Predictions of a model fitted to DFT for known or invented materials:

ML-r²SCAN+rVV10 and r²SCAN run on Nd3AgSnSe7 (P63) finished: absolute infrared intensity of the most intense band = 720 km/mol